Machine-learning estimates, not calculations

ML-estimated r2SCAN+rVV10 run on hexagonal Be(10-10) deposited on tetragonal Sn(101) finished: ideal work of separation = 1.68 J/m^2
ML-estimated r2SCAN+rVV10 run on Pnma PtSi(011) on Pm-3m PaIr3(111) finished: ideal work of separation = 3.43 J/m^2
ML-estimated r2SCAN+rVV10 run on P4mm BaTiO3(110) on P-3m1 BaMg2As2(0001) finished: ideal work of separation = 0.97 J/m^2
ML-estimated r2SCAN+rVV10 run on I4/mmm NbGa3(001) on Fm-3m Co2MnSi(110) finished: ideal work of separation = 3.61 J/m^2
ML-estimated r2SCAN+rVV10 run on fcc Co(100) deposited on orthorhombic CaTi2O4(010) finished: ideal work of separation = 2.75 J/m^2
ML-estimated r2SCAN+rVV10 run on body-centered tetragonal In(001) deposited on L12 HfIr3(100) finished: ideal work of separation = 3.6 J/m^2
ML-estimated r2SCAN+rVV10 run on tetragonal Ti5Te4(100) deposited on cubic Rb2TeCl6(110) (remark: this method failed a lab check: work of separation) finished: ideal work of separation = 0.59 J/m^2
ML-estimated r2SCAN+rVV10 run on pyrochlore La2Zr2O7(110) deposited on cubic HfPdSn(110) finished: ideal work of separation = 1.28 J/m^2
ML-estimated r2SCAN+rVV10 run on fcc Pb(100) deposited on hexagonal Hf5Si3(10-10) finished: ideal work of separation = 2.23 J/m^2
ML-estimated r2SCAN+rVV10 run on L12 CuAu3(100) deposited on cubic CdS(100) (remark: this method failed a lab check: work of separation) finished: ideal work of separation = 1.75 J/m^2
ML-estimated r2SCAN+rVV10 run on P42/mnm GeO2(101) on P212121 GeF2(101) finished: ideal work of separation = 0.8 J/m^2
ML-estimated r2SCAN+rVV10 run on Tl(0001)/CaCO3(10−14) interface (remark: this method failed a lab check: a work of adhesion's change between two substrates) finished: ideal work of separation = 0.4 J/m^2
ML-estimated r2SCAN+rVV10 run on hexagonal GaS(0001) deposited on rhombohedral B6P(10-11) finished: ideal work of separation = 1.03 J/m^2
ML-estimated r2SCAN+rVV10 run on fcc Pb(111) deposited on cubic TaN(100) finished: ideal work of separation = 1.14 J/m^2
ML-estimated r2SCAN+rVV10 run on L12 ThRh3(100) deposited on orthorhombic SrZrO3(010) (remark: this method failed a lab check: work of separation) finished: ideal work of separation = 2.42 J/m^2
ML-estimated r2SCAN+rVV10 run on NaCl-type HoS(100) deposited on orthorhombic Bi2TeO5(100) (remark: this method failed a lab check: work of separation) finished: ideal work of separation = 1.68 J/m^2
ML-estimated r2SCAN+rVV10 run on hexagonal LiPd(10-11) deposited on tetragonal TaO2(100) finished: ideal work of separation = 2.02 J/m^2
ML-estimated r2SCAN+rVV10 run on trigonal Co2AlSi2(11-20) deposited on MoSi2-type TaNi2(001) finished: ideal work of separation = 3.96 J/m^2
ML-estimated r2SCAN+rVV10 run on orthorhombic PbCl2(001) deposited on monoclinic BiVO4(010) finished: ideal work of separation = 0.42 J/m^2
ML-estimated r2SCAN+rVV10 run on Ga(010)/Y-terminated YB2(0001) interface (remark: this method has passed no lab check, and failed one on pairs that react) finished: ideal work of separation = 2.59 J/m^2
ML-estimated r2SCAN+rVV10 run on fcc Co(110) deposited on face-centered cubic Ni(111) finished: ideal work of separation = 3.88 J/m^2
ML-estimated r2SCAN+rVV10 run on Cu(001)/OsB2(110) interface (remark: this method has passed no lab check, and failed one on pairs that react) finished: ideal work of separation = 3.45 J/m^2
ML-estimated r2SCAN+rVV10 run on P6/mmm TiB2(0001) on R-3m MgCN2(11-20) (remark: this method failed a lab check: work of separation) finished: ideal work of separation = 2.47 J/m^2
ML-estimated r2SCAN+rVV10 run on bcc Li(100) deposited on tetragonal TaO2(100) finished: ideal work of separation = 1.33 J/m^2
ML-estimated r2SCAN+rVV10 run on La(001)/Zr-terminated Zr2SnC(0001) interface (remark: this method has passed no lab check, and failed one on pairs that react) finished: ideal work of separation = 2.32 J/m^2
ML-estimated r2SCAN+rVV10 run on rhombohedral Ti2O3(0001) deposited on α-W(111) finished: ideal work of separation = 2.83 J/m^2
ML-estimated r2SCAN+rVV10 run on P-62m SrAs(10-10) on I-42d ZnCN2(110) finished: ideal work of separation = 0.95 J/m^2
ML-estimated r2SCAN+rVV10 run on I4/mmm HfH2(101) on P-6m2 ZrTe(10-10) finished: ideal work of separation = 0.98 J/m^2
ML-estimated r2SCAN+rVV10 run on rhombohedral Ni3Se2(10-11) deposited on orthorhombic Sr2PdO3(001) (remark: this method failed a lab check: work of separation) finished: ideal work of separation = 0.51 J/m^2
ML-estimated r2SCAN+rVV10 run on cubic CoSi2(110) deposited on tetragonal Ir3Si(101) finished: ideal work of separation = 4.49 J/m^2
ML-estimated r2SCAN+rVV10 run on orthorhombic LaFeO3(100) deposited on cubic AlP(110) finished: ideal work of separation = 2.01 J/m^2
ML-estimated r2SCAN+rVV10 run on tetragonal PdS(001) deposited on cubic PbSe(100) finished: ideal work of separation = 0.85 J/m^2